Surrogate-model predictions

ML-estimated HSE06 gives a complex of a Zn atom occupying a Ca site and a Cu_i interstitial in fluorite CaF2 (remark: shallow levels aren't counted) a thermodynamic charge transition level (-1/-3) from the valence band of 9.02 eV. ML-predicted HSE06 predicts that Al on the In sublattice as a nearest neighbour of La substituting for Ga in crystalline InGaZnO4, with Ga and Zn ordered in rows has a reaction energy gain for Al_In(0) + La_Ga(0) → Al_In–La_Ga(0) of 0.26 eV.